At the ML-r2SCAN+U and HSE06 level, triclinic Sr₃Ni₂Bi₃O₁₂ (P1) shows an electronic contribution to the dielectric constant of 5.42.